crystal  space group  system  method  remark  result
Au(111)/Al-terminated Nb2AlC(0001) (211 MAX type)  -  -  ML-r2SCAN+rVV10  this method failed a lab check  work of separation 3.28 J/m²
Pbcn W2C(111) on Pnma BaCu2S2(100)  -  -  ML-r2SCAN+rVV10  this method failed a lab check  work of separation 3.12 J/m²
amorphous La61Sb29Sc10 oxide  -  -  an ML model of a learned potential  -  density 5.46 g/cm³
Y2CuGaGe2  P-6m2  -  ML-r2SCAN  -  plasma frequency 3.36 eV
ZrRhSi(001) surface  Pnma  -  ML-r2SCAN  -  work function 4.01 eV
TaPt2 contact on AlAs(001)  -  -  ML-r2SCAN  -  interface energy 0.90 J/m²
ScTi2Pt9  P4/mmm  -  ML-r2SCAN  -  predicted band gap 0.00 eV
Tl3BSe3  P2_1/m  Ge_B  ML-HSE06  further charges may be stable  transition level above valence band (0/-1) 0.54 eV
CsScNb2O7  P4/mmm  -  ML-r2SCAN  without LO-TO splitting  top optical phonon 923 cm-1
RuRh2  C2/m  -  ML-PBEsol  -  phonon-limited resistivity at 300 K 9.3 μΩ cm
Rh3Bi2Se2  C2/m  (001) surface  an ML model of the study of adsorption in HSE06+D4 (starting from r2SCAN's structures)  -  adsorption energy of H2O by HSE06+D4 -0.35 eV
Ga8As7N  Pbam  -  ML-r2SCAN+rVV10  -  predicted band gap 0.00 eV
Sc3Nb/HfO2 interface, interfacial oxygen 2 nm⁻²  -  -  ML-r2SCAN  a learned potential made the glass; this method failed a lab check  effective work function 3.38 eV
NaMgTiTaO6  P21  (100) surface  ML-r2SCAN  -  ionization energy 6.44 eV
SrScIn4O8  R3m  paired In-on-Sr and Sr-on-In antisites, charge: 0  ML-r2SCAN  -  energy to exchange two nearby atoms -0.43 eV
In3GaO6  Ia-3  interstitial Ge  an ML model of the study of a defect (r2SCAN, against HSE06's band edges)  further charges may be stable  defect's formation energy in mid-gap, under the growth that favours it -0.24 eV
CaMg on amorphous ZrO2  -  -  ML-r2SCAN  a learned potential made the glass; this method failed a lab check  effective work function 3.52 eV
SiGe4N6(0001) surface  P3m1  -  ML-r2SCAN  -  ionization energy 5.94 eV
P6/mmm LaGa2(10-12) on Fm-3m PbSe(100)  -  -  ML-r2SCAN+rVV10 with HSE06 band edges  this method failed a lab check  electron barrier -0.32 eV
YSBr(012) surface  Pmmn  -  ML-r2SCAN  -  surface energy 0.29 J/m2
CuAu(101)/CaMoO4(001) (scheelite type)  -  -  ML-r2SCAN+rVV10 with HSE06 band edges  -  electron barrier 0.79 eV
BaS(210) surface  Fm-3m  from the bulk band edges  ML-HSE06  -  ionization energy 4.96 eV
Sr5V6O18  C2/m  -  ML-r2SCAN  -  bulk modulus 170 GPa
Sr3Al2C3O12  P1  Al_Sr  ML-r2SCAN with HSE06 band edges  further charges may be stable  transition level above valence band (0/-1) 4.84 eV